compound & symmetry & case & functional & remark & result \\
\hline
amorphous Hf0.8Sr0.2O1.1N0.47 on 3C-SiC & - & - & ML-r²SCAN with hybrid band edges & a learned potential made the glass; this method failed a lab check & conduction band offset ΔE$_c$ (positive if lower in the semiconductor) 2.07 eV \\
Ta$_2$Ag$_{12}$Te$_2$WS$_5$ & Cm, #8 & - & ML-r²SCAN+rVV10 & - & elastic shear modulus 17.5 GPa \\
GePo3S8 & Ia-3 & - & ML-HSEsol & without LO-TO splitting & ω$_{max}$(Γ) 378 cm-1 \\
LiTl(110)/LiBr(110) interface, coincidence cell 3 & - & - & ML-r²SCAN+rVV10 with HSE06 band edges & this method failed a lab check & electron barrier height 2.25 eV \\
SrZr$_3$N$_4$ & P6$_3$/mmc, #194 & (0001)-oriented surface & ML-r2SCAN meta-GGA & - & vacuum work function 3.23 eV \\
Sn(100) on Zr-ended SrZrO3(010) (orthorhombic perovskite structure) & - & - & ML-r²SCAN+rVV10 with HSE06 band edges & - & electron barrier height 1.74 eV \\
SiYZrO$_x$N$_y$ glass (Si:Y:Zr = 52:39:9, O:N = 29:71) & - & - & ML-r²SCAN+rVV10 & a learned potential made the glass & ρ 4.23 g/cm^3 \\
Ti$_{35}$BiOs$_{16}$O$_{20}$ & I4/mmm, #139 & (112)-oriented surface & ML-r2SCAN meta-GGA & - & vacuum work function 3.70 eV \\
Ag$_2$Au$_7$Ga$_2$ & Immm, #71 & - & ML-r2SCAN meta-GGA & - & estimated electronic band gap 0.00 eV \\
Sc$_3$RhC$_4$ & Immm, #71 & - & ML-r2SCAN meta-GGA & - & elastic shear modulus 122 GPa \\
Nb(110) bonded to NbSi$_2$(0001) & - & - & ML-r²SCAN+rVV10 & this method failed a lab check & ideal work of separation 4.78 J/m2 \\
Sr4GaSb4 & P42/nmc & - & ML-r²SCAN+rVV10 & - & formation enthalpy -1.04 eV atom⁻¹ \\
Lu$_4$MnN$_5$ & I4/m, #87 & neutral V$_\text{N}$, N-rich growth conditions & ML-r²SCAN+rVV10 & - & E$_{form}$ 2.00 eV \\
amorphous Si79Al16Ta5 oxide & - & - & ML-r2SCAN meta-GGA & a learned potential made the glass & estimated band gap E$_g$ including band-tail states 4.36 eV \\
Ta$_4$GaN$_3$ & P6$_3$/mmc, #194 & (10-14)-oriented surface & ML-DFT (PBEsol) & - & vacuum work function 3.90 eV \\
ScPS$_3$ & R3m, #160 & - & ML-r2SCAN meta-GGA & - & isotope-pure κ$_{ph}$ at room temperature, averaged over directions (BTE, r2SCAN) 7.4 W m⁻¹ K⁻¹ \\